Machine-learning estimates, not calculations

When I-42m Cu2CdSnTe4(101) on R-3m RbTmO2(10-14) is calculated with ML-r²SCAN+rVV10, the work of separation is 0.6 J m⁻². We ran ML-r²SCAN+rVV10 on Ga(010) on ZnF$_{2}$(100) (remark: this method has passed no lab check, and failed one on pairs that react) and found that its work of separation is 1 J m⁻². When Ni$_{2}$In$_{3}$(01-11) deposited on NiAl(110) is calculated with ML-r²SCAN+rVV10, the work of separation is 2.3 J m⁻². We ran ML-r²SCAN+rVV10 on NbRh$_{3}$(110) deposited on Nb$_{2}$Se(100) and found that its work of separation is 3.2 J m⁻². We ran ML-r²SCAN+rVV10 on Fm-3m Al(110) on P21/m Pt6Si5(001) and found that its work of separation is 2.8 J m⁻². When Pm-3m Ca3PN(100) on Fm-3m BaSe(100) is calculated with ML-r²SCAN+rVV10, the work of separation is 0.8 J m⁻². When V$_{2}$AlC(0001) deposited on PtS(101) is calculated with ML-r²SCAN+rVV10 (remark: this method failed a lab check: work of separation), the work of separation is 3.7 J m⁻². When Fm-3m MgS(100) on Pm-3m K3AuO(100) is calculated with ML-r²SCAN+rVV10, the work of separation is 0.4 J m⁻². When TiSi$_{2}$(111) [Fddd] deposited on Sb$_{2}$Se$_{3}$(100) is calculated with ML-r²SCAN+rVV10 (remark: this method failed a lab check: work of separation), the work of separation is 0.6 J m⁻². We ran ML-r²SCAN+rVV10 on Ce(001) on ZrC(001) (remark: this method has passed no lab check, and failed one on pairs that react) and found that its work of separation is 2.3 J m⁻². When tetragonal Ti₅Si₄(001) on top of cubic K₂PtCl₆(100) is calculated with ML-r²SCAN+rVV10 (remark: this method failed a lab check: work of separation), the work of separation is 1.8 J m⁻². We ran ML-r²SCAN+rVV10 on ZnIn$_{2}$Te$_{4}$(100) deposited on AlSb(100) and found that its work of separation is 1.1 J m⁻². We ran ML-r²SCAN+rVV10 on Cu$_{2}$SnTe$_{3}$(010) deposited on CdSnAs$_{2}$(101) (remark: this method failed a lab check: work of separation) and found that its work of separation is 0.5 J m⁻². When Ac(100) deposited on Ir$_{2}$Si(100) is calculated with ML-r²SCAN+rVV10, the work of separation is 4.4 J m⁻². We ran ML-r²SCAN+rVV10 on YB$_{2}$(10-11) deposited on NiB(010) and found that its work of separation is 2.8 J m⁻². We ran ML-r²SCAN+rVV10 on Nb$_{2}$Se(100) deposited on Hf$_{2}$Ge(112) and found that its work of separation is 2.4 J m⁻². When Cu(111) deposited on Xe(110) is calculated with ML-r²SCAN+rVV10 (remark: this method failed a lab check: work of separation), the work of separation is 0.2 J m⁻². We ran ML-r²SCAN+rVV10 on LaOCl(001) deposited on BiSe$_{2}$(100) and found that its work of separation is 0.3 J m⁻². When Fm-3m NaBr(100) on P-4m2 InGaP2(001) [zincblende (100)] is calculated with ML-r²SCAN+rVV10, the work of separation is 0.5 J m⁻². When ScS(100) deposited on Bi$_{2}$Ir$_{2}$O$_{7}$(100) is calculated with ML-r²SCAN+rVV10, the work of separation is 2.7 J m⁻². We ran ML-r²SCAN+rVV10 on P63/mmc Be(10-10) on P63/mmc Zr(10-11) and found that its work of separation is 3.6 J m⁻². When PtCoO$_{2}$(0001) deposited on Ta$_{2}$C(01-11) is calculated with ML-r²SCAN+rVV10, the work of separation is 5.8 J m⁻². We ran ML-r²SCAN+rVV10 on P63/mmc MnSb(10-10) on R-3m CuCrO2(1-102) (remark: this method failed a lab check: work of separation) and found that its work of separation is 0.8 J m⁻². When Ta$_{2}$B(001) deposited on SrZn$_{2}$As$_{2}$(10-11) is calculated with ML-r²SCAN+rVV10 (remark: this method failed a lab check: work of separation), the work of separation is 2 J m⁻². We ran ML-r²SCAN+rVV10 on ZrIr$_{3}$(100) deposited on CaF$_{2}$(111) (remark: this method failed a lab check: work of separation) and found that its work of separation is 0.8 J m⁻². When In(001) deposited on AuI(001) is calculated with ML-r²SCAN+rVV10 (remark: this method failed a lab check: work of separation), the work of separation is 0.3 J m⁻². We ran ML-r²SCAN+rVV10 on Na(110) on SrO-terminated SrTiO$_{3}$(001) (remark: this method failed a lab check: a work of adhesion's change between two substrates) and found that its work of separation is 0.4 J m⁻². We ran ML-r²SCAN+rVV10 on V$_{2}$AlC(10-10) deposited on MgH$_{2}$(100) (remark: this method failed a lab check: work of separation) and found that its work of separation is 1.4 J m⁻². When Pb(111) deposited on TiB$_{2}$(0001) is calculated with ML-r²SCAN+rVV10, the work of separation is 2.9 J m⁻². We ran ML-r²SCAN+rVV10 on TiSi$_{2}$(010) [Fddd] deposited on FeAs$_{2}$(101) (remark: this method failed a lab check: work of separation) and found that its work of separation is 2.6 J m⁻². When Tc(10-10) deposited on Ni$_{3}$Se$_{2}$(10-11) is calculated with ML-r²SCAN+rVV10, the work of separation is 2.8 J m⁻². When Hf(0001) on ZrO2(100) (polar orthorhombic hafnia structure) is calculated with ML-r²SCAN+rVV10 (remark: this method failed a lab check: a work of adhesion's change between two substrates), the work of separation is 2.7 J m⁻².